formula; space group; system; method; remark; result
KLi2NbO12Pt4; P2_1, monoclinic; -; ML-r2SCAN; -; predicted band gap 1.6 eV
F15LaTi3; R3m, rhombohedral; -; ML-r2SCAN; without LO-TO splitting; highest Γ-point phonon frequency 743 1/cm
BN3Sm; Pm-3m, cubic; -; ML-r2SCAN; -; bulk resistivity at room temperature 36 uOhm cm
LaPd2Si2; P4/nmm, tetragonal; -; ML-r2SCAN; -; predicted band gap 0.0 eV
Pb3GeO5; P21; Al on Ge's site; ML-HSE06; further charges may be stable; (0/−1) CTL above the VBM 0.4 eV
AlNPr3(111) slab; Pm-3m, cubic; -; ML-r2SCAN+rVV10; -; γ_surf 1.4 J m⁻²
Ni (111)/PtTe2 monolayer junction; -; -; ML-r2SCAN+rVV10 with HSE06 band edges; this method failed a lab check; electron Schottky barrier 1.0 eV
cubic HfO2 (111) covered by CsCl-type TbZn (111); -; -; ML-r2SCAN+rVV10; this method failed a lab check; interfacial work of separation 1.5 J m⁻²